# Surrogate-model predictions for materials that may not exist (not first-principles results)

With ML-r2SCAN+rVV10, we obtain for non-crystalline Te$_{0.62}$La$_{0.38}$O$_{x}$ (remark: a learned potential made the glass) a density (d) of 5.6 g/cm^3. With ML-r2SCAN, we obtain for amorphous Pb66B34 (remark: a learned potential made the glass) a formation energy E$_{f}$ of 0.1 eV per atom.